formula; symmetry; case; method; remark; result
Ba2LaZn4Si4; No. 71; Si and Zn on each other's sites, charge: 0; ML-r2SCAN meta-GGA; -; energy cost of swapping two nearby atoms 0.01 eV
glassy Al-Si-B-O-N (cation ratio Al:Si:B = 84:12:4, N/(N+O) = 0.39); -; -; ML-r2SCAN meta-GGA; a learned potential made the glass; low-frequency dielectric constant 8.9
Sr4Co3Al16; No. 123; -; ML-r2SCAN meta-GGA; -; compression modulus 69 GPa
Ca5Sb4O15(0001); No. 164; -; ML-r2SCAN meta-GGA; -; ionisation energy 5.74 eV
amorphous Nb40Si33P18La9 oxide; -; -; ML-r2SCAN+rVV10; a learned potential made the glass; E_form -2.88 eV per atom
I-4 ZnAl2Se4(100) on Fm-3m CaSe(100); -; -; ML-r2SCAN+rVV10 with HSE06 band edges; -; valence band lineup (film measured from the substrate) -2.34 eV
I-42d AgGaSe2(101) on F-43m InAs(100); -; -; ML-r2SCAN+rVV10 with HSE06 band edges; -; valence band lineup (film measured from the substrate) -0.55 eV
glassy Ta–Te–Se (7 at.% Ta, 53 at.% Te and 40 at.% Se); -; -; ML-r2SCAN+D3; a learned potential made the glass; E_form -0.03 eV per atom
LaRu2/3C-SiC(110); -; -; ML-r2SCAN with HSE06 band edges; this method failed a lab check; barrier height ΦBn 0.56 eV
C12Li10Mn2O11S2; C2/c; -; ML-r2SCAN+rVV10; -; estimated Eg 2.25 eV
TaN(10-10) (P-6m2)/ZnIn2Te4(100) (I-4); -; -; ML-r2SCAN+rVV10; this method failed a lab check; W_sep 0.17 J m-2
AlMo electrode on amorphous HfO2, with 7 O/nm² at the interface; -; -; ML-r2SCAN meta-GGA; "a learned potential made the glass; this method failed a lab check"; metal gate effective work function 3.81 eV
NbAuZn(110); No. 123; -; ML-r2SCAN meta-GGA; -; electron work function 4.60 eV
Ta2GaTi9N12; No. 160; -; ML-r2SCAN meta-GGA; -; estimated Eg 0.00 eV
Ba3SrNb5Cu9O21; P1; -; ML-r2SCAN meta-GGA; -; conduction-band effective mass 1.35 m_e
ZrSi2O6; C2/c; O vacancy; ML-r2SCAN with HSE06 band edges; further charges may be stable; trap level Et − Ev (0/-1) 6.04 eV
Pm-3m YAg(110) on Fm-3m MgS(100); -; -; ML-r2SCAN+rVV10 with HSE06 band edges; this method failed a lab check; barrier height ΦBn 0.61 eV
glassy yttrium lanthanum oxide (La/(Y+La) = 0.31); -; -; ML-r2SCAN meta-GGA; a learned potential made the glass; low-frequency dielectric constant 20.6
Ba3As6Si4O26; No. 12; -; ML-r2SCAN meta-GGA; -; static relative permittivity 9.6
K2SrThSe4; No. 10; -; ML-r2SCAN+rVV10; -; formation energy per atom -1.97 eV per atom
β-(Al0.625Ga0.375)2O3/β-Al0.75In0.25GaO3, pseudomorphic on β-Al0.25In0.5Ga1.25O3(010); -; -; an ML model of a dielectric-dependent hybrid+SOC; this method failed a lab check; conduction band lineup (second layer measured from the first layer) -0.66 eV
Pd7Ge8(110); No. 71; -; ML-r2SCAN meta-GGA; -; electron work function 4.63 eV
W3Ta on amorphous HfO2; -; -; ML-r2SCAN meta-GGA; a learned potential made the glass; work of separation with slabs frozen at the interface geometry 3.18 J m-2
AgPdAuSiSe4; No. 45; -; ML-r2SCAN+rVV10; -; average LTC at 300 K excluding isotope scattering, from r2SCAN Boltzmann transport calculations 0.60 W/mK
KBa2SnBiH2(CN2); P3m1; -; ML-r2SCAN+rVV10; -; effective mass of holes 0.91 m_e
AgCuInGaTe4; I-4; Mg on Ga's site; ML-DD-RSH-CAM; further charges may be stable; trap level Et − Ev (0/-1) 0.02 eV
VNb(11-2); No. 11; -; ML-r2SCAN meta-GGA; -; electron work function 4.53 eV
Cu2Sc2O5; No. 11; -; ML-r2SCAN+U; -; conduction-band effective mass 4.8 m_e
SrZr0.25Ti0.75O3/KTaO3, pseudomorphic on K0.5Ag0.5Ta0.25Nb0.75O3(001); -; -; an ML model of a dielectric-dependent hybrid+SOC; this method failed a lab check; conduction band lineup (second layer measured from the first layer) -0.09 eV
SbFeO(AsO4); No. 2; (001) slab, from the bulk band edges; ML-r2SCAN+U; -; ionisation energy 5.34 eV
Mg6Ta4Zn3WO22; No. 143; -; ML-r2SCAN+U; -; shear modulus 76 GPa
RbFeHBP2O9; No. 2; -; ML-r2SCAN meta-GGA; without LO-TO splitting; maximum zone-center phonon frequency (no LO-TO splitting) 2928 1/cm